Estimates, from a fitted model

Columns: ML-estimated thermal conductivity κ [W/mK]; ML-estimated atomic volume [Å³ per atom]; ML-estimated Debye temperature [K]; ML-estimated highest phonon frequency [cm⁻¹]; ML-estimated bulk modulus [GPa]
Cs$_{3}$Bi$_{1.87}$Sb$_{0.13}$Br$_{9}$: 0.231 38.5 122 196 12.6
CaHf(SiSe3)3: 0.81 26.0 201 501 30.8
Ta$_{4}$SiS$_{4}$: 2.18 18.51 289 515 114
Zr$_{5}$HgSb$_{3}$: 7.3 21.7 278 256 111
YErNdLuSi$_{4}$O$_{14}$: 2.82 12.97 487 1053 152
RbEuAsO$_{3}$: 1.62 18.94 253 660 42.1
RbPd2Cl5: 1.26 25.8 158 368 16.0
TmFe7O12: 5.8 10.40 554 701 200
ordered Cd$_{0.5}$Zn$_{0.5}$O: 10.3 12.93 340 524 132
Zn$_{0.87}$Be$_{0.13}$Se: 4.78 21.9 283 451 69
TiInRh: 6.0 16.99 285 255 144
Li2Yb2HoI3Cl8: 0.80 28.4 164 331 21.3
K3GdGe2Se7: 0.64 29.5 174 308 21.5
Co$_{2}$SiO$_{4.09}$F$_{1.97}$H$_{0.03}$: 4.42 10.63 513 1168 105
Cu$_{0.045}$Ag$_{0.005}$ZrTe$_{3}$: 6.4 28.9 184 215 40.2
NbAsSe: 6.2 18.46 344 296 128
Zr$_{3}$Ni$_{3}$P$_{4}$: 7.6 14.34 472 411 171
Cu$_{3}$NbS$_{2.67}$Se$_{1.33}$: 2.87 20.9 278 421 43.7
Nb$_{6}$Cu$_{6}$GeTe$_{4}$S$_{8}$: 1.29 19.19 255 402 81
KFeP: 6.8 21.9 296 395 34.5
Li$_{4}$Sn$_{2}$O$_{5}$: 3.26 11.02 450 685 70
FeAs$_{0.7}$P$_{0.3}$: 4.44 13.12 482 399 139
CaSnAs2: 2.64 27.1 225 242 47.4
Ce$_{0.97}$La$_{0.03}$O$_{1.97}$: 10.1 13.37 452 488 205